# Output of a DFT surrogate for possibly hypothetical materials (not calculations)

Task: estimate the ML-r²SCAN+rVV10 with HSE06 band edges result for LaOBr(001) with a CuAu(101) overlayer.
Answer: φBn 1.77 eV

Q: What does an ML model of the study of adsorption in HSE06+D4 (starting from r²SCAN+rVV10's structures) give for an orthorhombic bismuth lead germanide BiPb2Ge(110) slab in Cmcm?
A: The ΔE_ads of H (HSE06-D4) is 0.19 eV.

Task: estimate the ML-r²SCAN result for amorphous Ni-N-P (22 at.% N and 13 at.% P, balance Ni) (remark: a learned potential made the glass).
Answer: volumetric mass density 7.00 g/cm3

Q: What does ML-r²SCAN give for Ti3Ir deposited on AlN(0001)?
A: The interfacial energy σ is 1.48 J m⁻².

Q: What does ML-r²SCAN give for amorphous magnesium silicon lanthanum oxide (Mg0.43Si0.3La0.27O1.435) (remark: a learned potential made the glass)?
A: The formation energy is -3.19 eV per atom.

Task: estimate the ML model of an optimally tuned hybrid with spin-orbit coupling result for orthorhombic barium copper tin selenide BaCu2SnSe4 in C2221.
Answer: predicted band gap 1.50 eV

Task: estimate the ML-r²SCAN result for the (10-1) surface of Cu2Hg3Ga2S2Ti6 in P-1.
Answer: surface formation energy 1.01 J m⁻²

Task: estimate the ML-r²SCAN with HSE06 band edges result for VIr3 deposited on β-Ga2O3(001) (remark: this method failed a lab check).
Answer: φBn 0.59 eV

Task: estimate the ML-r²SCAN result for monoclinic Zr-Ru-Ga compound Zr3RuGa3 in C2/m.
Answer: elastic shear modulus 63 GPa

Q: What does ML-r²SCAN+rVV10 with HSE06 band edges give for tetragonal AlInAs2(112) [zincblende (110)] grown on orthorhombic AlInN2(010) [wurtzite (10-10)]?
A: The valence-band edge of AlInAs2 above that of AlInN2 is 1.35 eV.

Task: estimate the ML-r²SCAN result for a hexagonal SiB2(10-10) slab in P63/mmc.
Answer: surface formation energy 1.69 J m⁻²

Task: estimate the ML-r²SCAN result for an orthorhombic Ta-Nb-W compound TaNb2W2(011) slab in Cmcm.
Answer: work function 3.89 eV

Q: What does ML-r²SCAN give for monoclinic copper manganese oxide Cu2MnO3 in C2/m (temperature: 300)?
A: The average lattice thermal conductivity κL at 300 K without isotope scattering (Boltzmann transport equation, r2SCAN) is 10.9 W/mK.

Q: What does ML-PBEsol give for tetragonal aluminum nickel germanide Al5NiGe2 in I4/mcm?
A: The B0 is 91 GPa.

Q: What does ML-r²SCAN give for the crystalline Hf3AlN4/HfSiO4 interface (remark: a learned potential made the glass)?
A: The unrelaxed W_sep is 1.30 J m⁻².

Task: estimate the ML-HSE06 result for monoclinic calcium tin oxide CaSnO2 in P21/c.
Answer: static relative permittivity 11.7

Task: estimate the ML-r²SCAN with hybrid band edges result for Si0.8Nb0.2O2.1/InGaP2 (remark: a learned potential made the glass; this method failed a lab check).
Answer: electron injection barrier 2.15 eV

Q: What does ML-r²SCAN give for Yb3Si5 deposited on 3C-SiC(100)?
A: The interfacial energy σ is 2.03 J m⁻².

Q: What does ML-r²SCAN give for CaPd8P2 in C2/m?
A: The elastic shear modulus is 37.8 GPa.

Task: estimate the ML-r²SCAN with HSE06 band edges result for a N antisite on the Ga site in cubic GaB31N32 in P-43m (remark: further charges may be stable).
Answer: (0/−1) level relative to the valence band maximum 3.44 eV

Task: estimate the ML-r²SCAN result for paired Li-on-Mg and Mg-on-Li antisites in cubic Li-Mg-In compound LiMg2In in Fm-3m (charge: 0).
Answer: formation energy of a close antisite pair 0.17 eV

Task: estimate the ML-r²SCAN+rVV10 with HSE06 band edges result for the VTe2/HfSe2 monolayer junction (remark: this method failed a lab check).
Answer: φBn 0.27 eV

Q: What does ML-r²SCAN+rVV10 with HSE06 band edges give for rhombohedral AlF3(01-12) grown on hexagonal SrCuAs(10-10)?
A: The valence-band edge of AlF3 above that of SrCuAs is -7.25 eV.

Task: estimate the ML-r²SCANh result for rhombohedral rubidium niobium oxide RbNbO3 in R-3.
Answer: static relative permittivity 12.5

Task: estimate the ML-r²SCAN+rVV10 result for MoSi2(110) with an Ag(001) overlayer (remark: this method failed a lab check).
Answer: W_sep 2.11 J m⁻²

Task: estimate the ML-RPBE result for an orthorhombic hafnium zirconium nitride Hf6Zr3N(100) slab in Cmc21.
Answer: RPBE-calculated adsorption energy E_ads for H2O -0.84 eV

Q: What does ML-r²SCAN with HSE06 band edges give for a Fe-on-Ga substitution in triclinic indium gallium oxide InGa3O6 in P-1 (remark: further charges may be stable)?
A: The (+1/0) level relative to the valence band maximum is 1.22 eV.

Q: What does ML-r²SCAN give for a neutral Mg monovacancy in orthorhombic magnesium chromium oxide MgCrO4 in Cmcm (Mg-rich regime)?
A: The ΔEf is 9.86 eV.

Q: What does ML-r²SCAN+rVV10 with HSE06 band edges give for Mo(110) on Li2O(110) (antifluorite structure)?
A: The φBn is 2.91 eV.

Task: estimate the ML-r²SCAN+U and HSE06 result for cubic cesium iron nickel fluoride Cs2Fe2NiF8 in P-43n.
Answer: high-frequency dielectric constant ε∞ 2.36

Task: estimate the ML-r²SCAN result for a tetragonal lanthanum palladium silicide LaPd2Si2(100) slab in P4/nmm.
Answer: work function 3.94 eV

Q: What does ML-r²SCAN give for tetragonal bismuth indium fluoride BiInF4 in I41/amd?
A: The conduction-band effective mass is 0.77 m_0.